Rough figures, taken from calculations and perturbed at random.

Turning to the junction between Ge and Hg0.0625Zn0.75Cd0.1875S0.25Se0.75 on a (110) Ge substrate, the approximate HSE06+SOC valence band step from Hg0.0625Zn0.75Cd0.1875S0.25Se0.75 to Ge amounts to about 1.59 eV.
As for the junction between Al0.625Ga0.375As and Cd0.0625Mg0.9375S on a (110) GaAs substrate, the valence band step from Cd0.0625Mg0.9375S to Al0.625Ga0.375As with approximate HSE06+SOC comes out at about 2.49 eV.
We consider the junction between GaAs and In0.125Al0.8125Ga0.0625P on a (001) GaAs substrate, for which the approximate HSE06+SOC valence band step from In0.125Al0.8125Ga0.0625P to GaAs is 1.01 eV.
For the valence band step from Al0.4375Ga0.5625N to Al0.6875Ga0.3125N for Al0.6875Ga0.3125N/Al0.4375Ga0.5625N on GaN(0001) (remark: this method failed a lab check: barrier for holes), the approximate HSE06+SOC value is 0.0 eV.
For the valence band step from InP to In0.25Ga0.75As for the junction between In0.25Ga0.75As and InP on a (110) InP substrate, the approximate HSE06+SOC value is about 0.5 eV.
The approximate HSE06+SOC valence band step from In0.375Al0.625P to In0.875Al0.125P for the junction between In0.875Al0.125P and In0.375Al0.625P on a (001) GaAs substrate is about 0.40 eV.
Applied to the junction between Ge and Si0.46875Ge0.46875Sn0.0625 on a (001) Ge substrate, approximate HSE06+SOC gives the valence band step from Si0.46875Ge0.46875Sn0.0625 to Ge as about 0.42 eV.
With exchange and correlation described by approximate HSE06+SOC, the valence band step from Si0.5Ge0.5 to Si0.84375Ge0.15625 for Si0.84375Ge0.15625/Si0.5Ge0.5 on Si0.5Ge0.5(110) is -0.4 eV.
Approximate HSE06+SOC valence band step from In0.0625Al0.5625Ga0.375P to AlP for the junction between AlP and In0.0625Al0.5625Ga0.375P on a (001) Al0.5625Ga0.4375P substrate: -0.5 eV.
